compound, theory, remark, Schottky barrier to the valence band [eV]
PtBi on ZnO(0001), ML-r²SCAN with HSE06 band edges, this method failed a lab check, 2.78